crystal & method & density [g/cm³] \\
\hline
a-Al28.3Si6.2Sc4.3O61.2 & an ML model of a learned potential & 2.90 \\
a-Si18.8La10.9Y6.5O63.8 & an ML model of a learned potential & 4.20 \\
amorphous germanium-silicon-selenium (26 at.% Ge, 19 at.% Si and 55 at.% Se) & an ML model of a learned potential & 3.87 \\
amorphous As50La38Al12 oxynitride with 21% N & an ML model of a learned potential & 5.03 \\
amorphous Ge14Y7Te79 & an ML model of a learned potential & 5.45 \\
a-Si19.4Sr17.5Ta1.9O61.2 & an ML model of a learned potential & 3.74 \\
a-Mg28Si16.4O45N10.6 & an ML model of a learned potential & 2.82 \\
a-Si32.5La3.6O51.1N12.8 & an ML model of a learned potential & 2.87 \\
amorphous silicon-arsenic-antimony-tellurium-selenium (13 at.% Si, 18 at.% As, 9 at.% Sb, 26 at.% Te and 34 at.% Se) & an ML model of a learned potential & 4.44 \\
a-Ti19.4Sc7.4Si6.3Sr2.1O64.7 & an ML model of a learned potential & 3.86 \\
a-Ga31.3Y12.8O35.2N20.7 & an ML model of a learned potential & 4.69 \\
amorphous gallium-germanium-antimony-tellurium (8 at.% Ga, 8 at.% Ge, 46 at.% Sb and 38 at.% Te) & an ML model of a learned potential & 5.88 \\
amorphous S93Sc7 oxynitride with 40% N & an ML model of a learned potential & 3.15 \\
a-Ti15.7Al11.1Si5.4Y3.6O64.2 & an ML model of a learned potential & 3.70 \\
a-Al35.6Sc4.4O60 & an ML model of a learned potential & 3.04 \\
a-Si29.7Al3.6Sr2.5O58.5N5.8 & an ML model of a learned potential & 2.50 \\
amorphous arsenic-selenium-sulfur (8 at.% As, 61 at.% Se and 31 at.% S) & an ML model of a learned potential & 3.47 \\
a-La28.7Si9.6Ti3.3O37.4N21 & an ML model of a learned potential & 5.47 \\
a-Ta18.4Si11.7Y5.3O38.7N25.8 & an ML model of a learned potential & 6.09 \\
a-Si26.6Sr11.9O54.1N7.4 & an ML model of a learned potential & 3.13 \\
amorphous Si88Ti9Mg3 oxide & an ML model of a learned potential & 2.21 \\
amorphous germanium-silicon-antimony-sulfur (10 at.% Ge, 19 at.% Si, 8 at.% Sb and 63 at.% S) & an ML model of a learned potential & 2.30 \\
a-Si30Al6.75Y0.75O45N17.5 & an ML model of a learned potential & 2.64 \\
a-Si27.3La7.3O65.5 & an ML model of a learned potential & 3.07 \\